Predictions of a model fitted to DFT for materials that may not exist:

crystal & symmetry & functional & bulk resistivity at room temperature [micro-ohm cm] \\
\hline
Zr$_{2}$W$_{3}$Al & P6$_{3}$/mmc, no. 194 & ML-PBEsol with spin–orbit coupling & 48 \\